Rough figures, taken from calculations and perturbed at random

{"formula": "4H-SiC", "sg": "P63mc, hexagonal", "case": "(F_i + B_Si) complex", "xc": "approximate hybrid DFT (HSE06)", "remark": "B_Si–F_i can rearrange into a lower defect", "transition level above valence band (0/-2) [eV]": 1.87}
{"formula": "tetragonal SrTiO3", "sg": "I4/mcm, tetragonal", "case": "V_Ti defect", "xc": "approximate hybrid DFT (HSE06)", "remark": "sensitive to the host's soft mode; the perfect host can distort, which the reference lacks; the host may rearrange around v_Ti(0); v_Ti can rearrange into a lower defect", "transition level above valence band (0/-4) [eV]": 1.1}
{"formula": "α-Al2O3", "sg": "R-3c, rhombohedral", "case": "(Y_Al + Y_Al) complex", "xc": "approximate hybrid DFT (HSE06)", "transition level above valence band (+1/0) [eV]": 0.92}
{"formula": "alpha-quartz SiO2", "sg": "P3221", "case": "Al on Si's site next to As on Si's site", "xc": "approximate hybrid DFT (HSE06)", "transition level above valence band (+1/0) [eV]": 0.1}
{"formula": "cubic BAs", "sg": "F-43m, cubic", "case": "(As_B + As_B) complex", "xc": "approximate hybrid DFT (HSE06)", "transition level above valence band (+1/0) [eV]": 0.75}
{"formula": "monoclinic HfO2", "sg": "P21/c", "case": "Al on Hf's site next to In on Hf's site", "xc": "approximate hybrid DFT (HSE06)", "remark": "the host may rearrange around Al_Hf–In_Hf(+1); a lower state of Al_Hf–In_Hf(+1) may be missing; the host may rearrange around Al_Hf–In_Hf(0)", "transition level above valence band (+1/0) [eV]": -0.22}
{"formula": "AlN", "case": "(Mg_Al + C_N) complex", "xc": "approximate hybrid DFT (HSE06)", "transition level above valence band (0/-1) [eV]": 1.67}
{"formula": "β-Ga2O3", "sg": "C2/m, monoclinic", "case": "(Sn_Ga + F_O) complex", "xc": "approximate hybrid DFT (HSE06)", "transition level above valence band (+2/0) [eV]": 3.59}
{"formula": "cubic Y2O3", "sg": "Ia-3, cubic", "case": "(V_Y + Si_Y) complex", "xc": "approximate hybrid DFT (HSE06)", "remark": "Si_Y–v_Y(+2) can rearrange into a lower defect; the host may rearrange around Si_Y–v_Y(+2); a lower state of Si_Y–v_Y(+2) may be missing; the host may rearrange around Si_Y–v_Y(+1)", "transition level above valence band (+2/+1) [eV]": 0.3}
{"formula": "zircon-type HfSiO4", "case": "(Si_Hf + N_O) complex", "xc": "approximate hybrid DFT (HSE06)", "transition level above valence band (-1/-2) [eV]": 5.92}
{"formula": "h-BN", "case": "(V_B + N_B) complex", "xc": "approximate hybrid DFT (HSE06)", "transition level above valence band (0/-1) [eV]": 3.6}
{"formula": "wurtzite GaN", "sg": "P63mc", "case": "Ge on Ga's site next to Mn on Ga's site", "xc": "approximate hybrid DFT (HSE06)", "transition level above valence band (+2/+1) [eV]": 0.38}
{"formula": "MgO", "case": "(Li_Mg + B_Mg) complex", "xc": "approximate hybrid DFT (HSE06)", "transition level above valence band (0/-1) [eV]": 6.27}
{"formula": "AlAs", "case": "(V_Al + Be_Al) complex", "xc": "approximate hybrid DFT (HSE06)", "remark": "Be_Al–v_Al can rearrange into a lower defect", "transition level above valence band (-3/-4) [eV]": 1.7}
{"formula": "InP", "case": "(V_In + Zn_In) complex", "xc": "approximate hybrid DFT (HSE06)", "remark": "Zn_In–v_In(0) can rearrange into a lower defect; the host may rearrange around Zn_In–v_In(0); Zn_In–v_In can rearrange into a lower defect", "transition level above valence band (0/-3) [eV]": 1.33}
{"formula": "HfZrO4", "sg": "Pc", "case": "Sc on Hf's site next to interstitial H, an ordered alloy", "xc": "approximate hybrid DFT (HSE06)", "transition level above valence band (+1/0) [eV]": 0.7}
{"formula": "baddeleyite (ZrO2)", "case": "(Sc_Zr + Ge_Zr) complex", "xc": "approximate hybrid DFT (HSE06)", "transition level above valence band (0/-1) [eV]": 0.77}
{"formula": "GaAs", "case": "(N_As + Ga_As) complex", "xc": "approximate hybrid DFT (HSE06)", "transition level above valence band (0/-1) [eV]": 0.65}
{"formula": "hexagonal La2O3", "sg": "P-3m1, trigonal", "case": "(H_i + Ge_La) complex", "xc": "approximate hybrid DFT (HSE06)", "remark": "the host may rearrange around Ge_La–H_i(-2); some electrons of Ge_La–H_i(-3) may be the host's own; the host may rearrange around Ge_La–H_i(-3)", "transition level above valence band (-2/-3) [eV]": 5.41}
{"formula": "β-Si3N4", "case": "(V_Si + O_N) complex", "xc": "approximate hybrid DFT (HSE06)", "remark": "the host may rearrange around O_N–v_Si(0); the host may rearrange around O_N–v_Si(-1); O_N–v_Si can rearrange into a lower defect", "transition level above valence band (0/-1) [eV]": 0.69}
{"formula": "InGaZnO4", "sg": "P2/m", "case": "N on O's site next to a vacancy of Zn, an ordered alloy", "xc": "approximate hybrid DFT (HSE06)", "remark": "N_O–v_Zn(-3) can rearrange into a lower defect; N_O–v_Zn can rearrange into a lower defect; at or just beyond a band edge in HSE06", "transition level above valence band (-2/-3) [eV]": 3.51}